junction between Zn0.8125Cd0.1875S0.1875Se0.8125 and GaAs (substrate: GaAs(001)) by ML-HSE06 + SOC (remark: this method failed a lab check) → conduction-band edge of the second layer above that of the first layer 0.06 eV